formula & symmetry & system & theory & remark & result \\
\hline
orthorhombic CdAsS & Pnna & arsenic monovacancy (V$_{As}$) & ML-DD-RSH-CAM & further charges may be stable & ε(0/−) − E$_v$ 1.26 eV \\
orthorhombic CsBS$_2$ & Immm & - & ML-r²SCAN & - & static dielectric constant 5.63 \\
Zr3Pd4Sb4 & Pmm2 & - & ML-r²SCAN & - & bulk modulus B 116 GPa \\
Ni6BAs2 & P4/mmm & - & ML-r2SCAN+D4 & - & bulk modulus B 184 GPa \\
monoclinic ZnTiNb$_2$O$_8$ & Cm & for T = 300 K & ML-r²SCAN & - & isotope-pure lattice thermal conductivity (LTC) 3.23 W m⁻¹ K⁻¹ \\
P6/mmm SrAg5(0001) on Im-3m Cr(111) & - & - & ML-r2SCAN+rVV10 & this method failed a lab check & work of separation 2.49 J/m2 \\
Cs2KLiMo7Cl19 & Fm-3m & - & ML-r2SCAN+U+rVV10 & - & conduction-band effective mass 16.4 mₑ \\
FeCuO2 & Cmcm & - & ML-r2SCANh & - & high-frequency dielectric constant 6.62 \\